Learned estimates of DFT results for real and hypothetical materials:

tetragonal TaAgFe [P4/nmm] by ML-DFT (r2SCAN) => longitudinal sound velocity 4.24 km s⁻¹